Estimated by a model fitted to DFT

Compound & Functional & Work of interfacial separation [J/m²] \\
\hline
I4/mcm Ta5Si3(110)/Pm-3m ErMg(100) interface & ML-estimated r2SCAN+rVV10 & 3.2 \\
Pnma Bi2S3(100)/I-42d CuInSe2(110) interface & ML-estimated r2SCAN+rVV10 & 0.39 \\